Machine-learning estimates for materials that may not exist:

- RuB2/In2AsP(110) Schottky junction: ML-r2SCAN interface energy 1.33 J/m^2
- Y3RhAl3Sn2 (P-62m): ML-r2SCAN estimated bandgap energy 0.00 eV
- Sc4Al4Cr6In2O33 (P-3c1), calculated at 300 K: ML-r2SCAN κL (isotopically pure) 3.09 W/mK
- alpha-BaZn2P2, Zn on the Ba site, in the growth limit that most favours this defect: ML-r2SCAN with HSE06 band edges (remark: further charges may be stable) ΔHf (EF = E_VBM + Eg/2) 1.34 eV
- Zr (P6/mmm), dilute S solute: ML-r2SCAN dissolution energy from the elemental solute -1.43 eV
- TlTaS3 (Pnma), H interstitial: ML-DD-RSH-CAM (remark: further charges may be stable) (+/0) level relative to the valence band maximum 1.13 eV
- Ca2Mg4V3N9 (Pm): ML-r2SCAN shear modulus μ 52 GPa
- NdMoO4 (P21/c), temperature: 300: ML-r2SCAN average lattice thermal conductivity κL at 300 K without isotope scattering (Boltzmann transport equation, r2SCAN) 2.59 W/mK
- ZnCd4Ga5P3Se8 (I-4): ML-r2SCAN and r2SCAN+rVV10 high-frequency dielectric constant 7.43
- amorphous antimony-tellurium-selenium (36 at.% Sb, 28 at.% Te and 36 at.% Se): ML-r2SCAN with HSE06's shift (remark: a learned potential made the glass; this method failed a lab check) estimated E_Tauc 0.95 eV
- In0.375Al0.1875Ga0.4375As/InxGa1−xAs (x = 0.3125) interface (substrate: GaAs0.75Sb0.25(001)): ML-HSE06 + spin-orbit coupling (remark: this method failed a lab check) hole barrier from In0.375Al0.1875Ga0.4375As into In0.3125Ga0.6875As -0.09 eV
- Hg2Mo3As2C9 (P4/mmm): ML-r2SCAN heat of formation 0.14 eV per atom
- ZnSe0.875Te0.125/GaAs0.875Sb0.125 on Ge(110): ML-HSE06 + spin-orbit coupling (remark: this method failed a lab check) hole barrier from ZnSe0.875Te0.125 into GaAs0.875Sb0.125 -0.91 eV
- Ba2OSe (Pmmn), (010) surface: ML-r2SCAN ionization energy 3.68 eV
- Nb5CrRu6 (Immm): ML-r2SCAN heat of formation -0.25 eV per atom
- FeRh2 (P4/mmm), (110) surface: ML-r2SCAN CH3 adsorption energy using the regularized-restored SCAN (r²SCAN) functional 0.39 eV
- RbBi(BTe3)2 (R-3): ML-HSE06+D3 heat of formation -0.17 eV per atom
- amorphous N47Si40Li13 oxide: ML-r2SCAN (remark: a learned potential made the glass) static dielectric constant ε0 5.70
- YAlxSc1−xO3 (x = 0.5)/KxAg1−xNbO3 (x = 0.5) interface (substrate: PbTiO3(001)): an ML model of a dielectric-dependent hybrid + spin-orbit coupling (remark: this method failed a lab check) hole barrier from YAl0.5Sc0.5O3 into K0.5Ag0.5NbO3 -0.57 eV
- GaAs1−xPx (x = 0.75)/InxAl1−xP (x = 0.5) interface (substrate: GaAs(110)): ML-HSE06 + spin-orbit coupling (remark: this method failed a lab check) hole barrier from GaAs0.25P0.75 into In0.5Al0.5P 0.50 eV
- MgZnSnO4 (P-1), temperature: 300: ML-r2SCAN average lattice thermal conductivity κL at 300 K without isotope scattering (Boltzmann transport equation, r2SCAN) 13.7 W/mK
- gold (R-3m), dilute Sr impurity: ML-r2SCAN+rVV10 dissolution energy from the elemental solute -1.34 eV
- InPdSe (P213), (210) surface: ML-r2SCAN+rVV10 work function φ 4.71 eV
- ordered BeGeAs0.5P1.5 (C2), Ir substituting for Ge, in the growth limit that most favours this defect: ML-r2SCAN with HSE06 band edges (remark: further charges may be stable) ΔHf (EF = E_VBM + Eg/2) 2.57 eV
- Ce3ZnS6 (Cmc21): ML-r2SCAN+rVV10 heat of formation -2.01 eV per atom
- Cu5ScO4 (Pbcn), neutral missing Cu atom, copper chemical potential at its upper limit: ML-r2SCAN+rVV10 formation energy 0.27 eV
- GaAs1−xSbx (x = 0.8125)/GaAs1−xPx (x = 0.6875) interface (substrate: GaP(001)): ML-HSE06 + spin-orbit coupling (remark: this method failed a lab check) hole barrier from GaAs0.1875Sb0.8125 into GaAs0.3125P0.6875 1.45 eV
- amorphous Al15.6Si14.8Sc7.6O57N5: ML-r2SCAN (remark: a learned potential made the glass) estimated E_gap (incl. tail states) 3.67 eV
- (3 1 2) Nb6RhPt surface (Pm-3): ML-r2SCAN surface energy 2.68 J/m^2
- Si2BAs (I-42d), migration of the As interstitial, path: the easiest: ML-HSE06 on a learned potential's paths E_mig 0.79 eV
- ScCr6Si6 (Amm2), Cr and Si on each other's sites, charge: 0: ML-r2SCAN formation energy of a close antisite pair 2.00 eV
- ordered BaW0.5Mo0.5O4 (I-4): ML-r2SCAN electron effective mass 3.6 m0